monoclinic SrCa4Se5 (space group C2/m, no. 12), T = 300 K
functional: ML-DFT (r2SCAN)
lattice thermal conductivity along the c axis: 7.4 W/(m K)

melanothallite (Cu2OCl2), T = 300 K
functional: ML-DFT (r2SCAN)
lattice thermal conductivity along the c axis: 3.13 W/(m K)

orthorhombic BaEr2S4 (space group Pnma, no. 62), T = 300 K
functional: ML-r2SCAN+rVV10
lattice thermal conductivity along the c axis: 3.07 W/(m K)

K2SnTe5 (space group I4/mcm), at 300 K
functional: ML-r2SCAN+rVV10
lattice thermal conductivity along the c axis: 0.93 W/(m K)

rhombohedral MgCdS2 (space group R3m, no. 160), T = 300 K
functional: ML-r2SCAN+rVV10
lattice thermal conductivity along the c axis: 9.1 W/(m K)

CuMg2(VO4)2 (space group P-1), at 300 K
functional: ML-DFT (r2SCAN)
lattice thermal conductivity along the c axis: 7.5 W/(m K)

double perovskite Sr2CdWO6 (space group P21/c, no. 14), T = 300 K
functional: ML-DFT (r2SCAN)
lattice thermal conductivity along the c axis: 2.70 W/(m K)

monoclinic TiZr3O8 (space group P2/c, no. 13), T = 300 K
functional: ML-DFT (r2SCAN)
lattice thermal conductivity along the c axis: 4.9 W/(m K)

hexagonal Ra2GeCl3OF3 (space group P63mc, no. 186), T = 300 K
functional: ML-DFT (r2SCAN)
lattice thermal conductivity along the c axis: 1.13 W/(m K)

monoclinic Mg2CaCuMn2F14 (space group C2/c, no. 15), T = 300 K
functional: ML-r2SCAN+U
lattice thermal conductivity along the c axis: 2.20 W/(m K)

orthorhombic AcSbS3 (space group P212121, no. 19), T = 300 K
functional: ML-r2SCAN+rVV10
lattice thermal conductivity along the c axis: 0.86 W/(m K)

orthorhombic Al5Sb2PSe3 (space group Pmm2, no. 25), T = 300 K
functional: ML-DFT (r2SCAN)
lattice thermal conductivity along the c axis: 8.7 W/(m K)

tetragonal TbSc4CrSi2Te2O8 (space group I41/amd, no. 141), T = 300 K
functional: ML-DFT (r2SCAN)
lattice thermal conductivity along the c axis: 2.27 W/(m K)

monoclinic Cs2S2O8 (space group P21/c, no. 14), T = 300 K
functional: ML-DFT (r2SCAN)
lattice thermal conductivity along the c axis: 0.51 W/(m K)

rhombohedral In2Si3P4IrRu (space group R-3, no. 148), T = 300 K
functional: ML-DFT (r2SCAN)
lattice thermal conductivity along the c axis: 8.9 W/(m K)

TiSn2O6 (space group P42/mnm), at 300 K
functional: ML-DFT (r2SCAN)
lattice thermal conductivity along the c axis: 21.1 W/(m K)